ordered Li2ZnGa0.5Al0.5 in Cmm2 | ML-r2SCAN | ρ(300 K): 9.5 μΩ cm
CdS (10-10)/CaPb3 interface | ML-r2SCAN | interface energy: -0.95 J m-2